These calculated values have been blurred a little, so none is exact

crystal  symmetry  case  theory  remark  result
Ti  P63/mmc  substitutional Zr on the Ti sublattice diffusing with a Ti vacancy, hcp  approximate r2SCAN  -  rate-limiting migration barrier (in all three dimensions) 0.53 eV
α-quartz SiO2  -  N-on-O substitution as a nearest neighbour of F occupying one O site  approximate HSE06  -  fixed-charge binding energy (q = -2) -0.71 eV
monoclinic HfO2  -  nearest-neighbour pair of a single W atom replacing Hf and Si on the Hf sublattice  approximate HSE06  -  binding energy of the -2 complex 0.22 eV
HfZrO4  Pc  nearest-neighbour configuration of Ga at a site normally held by Hf and one La atom in place of a host Hf atom, an ordered alloy  approximate HSE06  the host may rearrange around Ga_Hf–La_Hf(0)  transition level above valence band (0/-2) 1.5 eV